Ca2SnOF6 in Cc, no. 9, evaluated at temperature T = 300 K by ML-r²SCAN -> lattice contribution to the thermal diffusivity 0.72 mm²/s
AlP(110) grown on InN(10-10) by ML-r2SCAN+rVV10 with HSE06 band edges -> CBM of AlP relative to InN 1.85 eV